Estimates for ideal, clean interfaces

Formula; Theory; Remark; Work of separation W_sep [J m⁻²]
Fm-3m Cu(100) on F-43m CdTe(100); ML-estimated r²SCAN+rVV10; this method failed a lab check: work of separation; 1.2
P6_3/mmc Ti2AlN(10-10)/P2_1/c ZrO2(110); ML-estimated r²SCAN+rVV10; this method failed a lab check: work of separation; 1.16
Pm-3m LaSn3(111)/P6_3/mmc YSF(0001); ML-estimated r²SCAN+rVV10; this method failed a lab check: work of separation; 0.7
Pmmn Cu3Sn(021)/R3m NiS(11-20); ML-estimated r²SCAN+rVV10; -; 1.46
P4/mmm CoPt(100) on P-6m2 MoP(10-10); ML-estimated r²SCAN+rVV10; -; 3.75
P6_3/mmc Ti(10-10)/P6/mmm NdGa2(10-12); ML-estimated r²SCAN+rVV10; -; 3.2
Im-3m Na(110)/Fm-3m ThN(110); ML-estimated r²SCAN+rVV10; -; 0.82
I4/mcm Mo2B(211) on Fm-3m Pb(100); ML-estimated r²SCAN+rVV10; -; 2.03
Fm-3m Co2MnAl(100)/I4/mmm Ba3In2O6(001); ML-estimated r²SCAN+rVV10; this method failed a lab check: work of separation; 1.65
P2/c ScNbO4(110)/I4/mcm Ba3SiO5(112); ML-estimated r²SCAN+rVV10; -; 1.18
Fm-3m BaF2(111)/R-3m Al4C3(0001); ML-estimated r²SCAN+rVV10; -; 0.64
Cmcm ZrTe5(010)/Pm-3m NiAl(110); ML-estimated r²SCAN+rVV10; -; 0.82
P4_2/n Hf3Ge(110)/Im-3m Cs(110); ML-estimated r²SCAN+rVV10; -; 0.78
P-62m TaN(10-10)/C2/m Ga2O3(100); ML-estimated r²SCAN+rVV10; this method failed a lab check: work of separation; 2.29
Cmcm Pd3S(001)/C2/c Pd5B2(100); ML-estimated r²SCAN+rVV10; -; 2.9
F-43m GaP(100)/Fm-3m Mg2Si(111); ML-estimated r²SCAN+rVV10; -; 1.35
Fm-3m LuS(100)/P4/mmm NbIr(110); ML-estimated r²SCAN+rVV10; -; 2.42
Pa-3 CuS2(110)/Pm-3m BaNbO3(110); ML-estimated r²SCAN+rVV10; -; 1.98
Pmc21 AlInN2(010) [wurtzite (10-10)] on Fm-3m Ar(100); ML-estimated r²SCAN+rVV10; -; 0.17
P63/mmc Hf(0001) on R-3m Bi2Te2Se(0001); ML-estimated r²SCAN+rVV10; this method failed a lab check: work of separation; 1.97
P4_2/nmc HfO2(001)/R3m GeTe(11-20); ML-estimated r²SCAN+rVV10; -; 0.37
I4/mcm V5Si3(100)/Pm-3m Ti3AlN(100); ML-estimated r²SCAN+rVV10; -; 3.6
Fm-3m Rh2P(110)/P2_1/c SrNb2O6(010); ML-estimated r²SCAN+rVV10; this method failed a lab check: work of separation; 1.05
Fm-3m K2S(110)/Ia-3 Dy2O3(110); ML-estimated r²SCAN+rVV10; -; 0.98
TiN(001)/PtSi(210) (MnP structure) interface; ML-estimated r²SCAN+rVV10; this method has passed no lab check, and failed one on pairs that react; 1.62
Cmcm ZrSi2(010)/Pmmn Ag3Sn(100); ML-estimated r²SCAN+rVV10; -; 2.1
Pm-3m RbMnF3(100)/P4/nmm LaOF(100); ML-estimated r²SCAN+rVV10; -; 1.02
Sb(0001)/BeAl2O4(101) (olivine structure) interface; ML-estimated r²SCAN+rVV10; this method failed a lab check: a work of adhesion's change between two substrates; 0.39
Fm-3m TbTe(100)/P-4m2 CdZnTe2(100) [zincblende (110)]; ML-estimated r²SCAN+rVV10; this method failed a lab check: work of separation; 0.68
CuAu(101) on Si-ended Mo3Si(110) (A15 structure); ML-estimated r²SCAN+rVV10; this method has passed no lab check, and failed one on pairs that react; 2.88
Pbcn FeAl3Si2(001)/P6/mmm TaB2(10-12); ML-estimated r²SCAN+rVV10; -; 3.71
Im-3m W(111)/Pm-3m TmIn3(111); ML-estimated r²SCAN+rVV10; -; 3.01